Estimated by a model fitted to DFT

With ML-r²SCAN+rVV10, we obtain for a TaAs(103)/HfS3(001) junction (remark: this method failed a lab check: work of separation) a work of separation (WoS) of 0.6 J m⁻². Calculations on Fdd2 Y3Ge5(011) on Pm-3m KZnF3(100) with ML-r²SCAN+rVV10 (remark: this method failed a lab check: work of separation) yield a work of separation (WoS) of 1.4 J m⁻².